At the ML-r²SCAN+U level, Cu2MgZrO4 (C2/m, No. 12) (remark: without LO-TO splitting) shows a highest zone-center phonon of 730 cm-1.